Estimated by a model fitted to DFT

Crystal, Theory, Remark, Work of separation W_sep [J m⁻²]
TiGa3(001) grown on Ta2C(0001), surrogate r2SCAN+rVV10, -, 4.6
LaNi2(110) grown on MnBi(10-10), surrogate r2SCAN+rVV10, -, 1.96
NbAs(001) grown on HfN(100), surrogate r2SCAN+rVV10, -, 2.56
RuAl(110) on O-ended PdCoO2(0001) (delafossite structure), surrogate r2SCAN+rVV10, "this method has passed no lab check, and failed one on pairs that react", 3.73
VTc(110) grown on Na3As(0001), surrogate r2SCAN+rVV10, this method failed a lab check: work of separation, 1.16
Bi4Si3O12(110) grown on Sr3BiN(110), surrogate r2SCAN+rVV10, -, 1.64
Nb2AlC(0001) grown on NiMnSb(111), surrogate r2SCAN+rVV10, -, 3.72
Ru(10-10) grown on KN3(112), surrogate r2SCAN+rVV10, this method failed a lab check: work of separation, 1
Im-3m K(100) on Pm-3m TmMg(100), surrogate r2SCAN+rVV10, -, 0.73
Cmcm LaRh(001) on P4/mmm PdHg(111), surrogate r2SCAN+rVV10, -, 2.46
R-3m Bi(01-12) on P42/mnm MgSb2O6(100), surrogate r2SCAN+rVV10, this method failed a lab check: work of separation, 0.7
R-3 BaSnF6(01-12) on I4/mmm Sr4P2O(001), surrogate r2SCAN+rVV10, -, 0.78